Machine-learning estimates, not calculations

crystal & theory & remark & W_sep [J/m^2] \\
\hline
Pa-3 PdAs2(100) on P-4m2 AlInAs2(100) [zincblende (110)] & estimated r²SCAN+rVV10 & this method failed a lab check: work of separation & 1.25 \\
C2 Ni5Ge3(100) on Fm-3m BaS(100) & estimated r²SCAN+rVV10 & this method failed a lab check: work of separation & 1.58 \\
bcc W (100)/orthorhombic HfSi2 (010) stack & estimated r²SCAN+rVV10 & - & 4.91 \\
fcc Pt (111)/tetragonal CuInS2 (101) stack & estimated r²SCAN+rVV10 & this method failed a lab check: work of separation & 1.69 \\
cubic MgAu (111)/CsCl-type PrCd (111) stack & estimated r²SCAN+rVV10 & - & 2.19 \\
tetragonal W2B (101)/cubic SrO (100) stack & estimated r²SCAN+rVV10 & this method failed a lab check: work of separation & 1.61 \\
Fm-3m SrF2(111) on Fm-3m Tl2PtCl6(111) & estimated r²SCAN+rVV10 & - & 0.32 \\
hexagonal LaZn5 (11-21)/rock-salt TmN (100) stack & estimated r²SCAN+rVV10 & this method failed a lab check: work of separation & 1.63 \\